Surrogate-model predictions

surrogate r²SCAN+rVV10 run on film of cubic Pt (100) on cubic SrPd2 (100) finished: work of separation = 3.58 J/m²
surrogate r²SCAN+rVV10 run on film of orthorhombic Nb3B4 (001) on hexagonal SrAg5 (10-10) finished: work of separation = 2.64 J/m²
surrogate r²SCAN+rVV10 run on V (110) bonded to TaN (10−10) (tungsten carbide structure) (remark: this method has passed no lab check, and failed one on pairs that react) finished: work of separation = 4.52 J/m²
surrogate r²SCAN+rVV10 run on film of cubic BaMoO3 (111) on cubic NdPt2 (111) finished: work of separation = 4.08 J/m²
surrogate r²SCAN+rVV10 run on film of hexagonal La (0001) on hexagonal Cd (0001) finished: work of separation = 1.74 J/m²
surrogate r²SCAN+rVV10 run on Pm-3m AuZn(110) on Pm-3m YPd3(100) finished: work of separation = 3.15 J/m²
surrogate r²SCAN+rVV10 run on film of rhombohedral Bi (01-12) on rhombohedral InBO3 (10-14) (remark: this method failed a lab check: work of separation) finished: work of separation = 0.39 J/m²
surrogate r²SCAN+rVV10 run on film of monoclinic Pt3Si (11-1) on orthorhombic BaGeO3 (001) (remark: this method failed a lab check: work of separation) finished: work of separation = 1.29 J/m²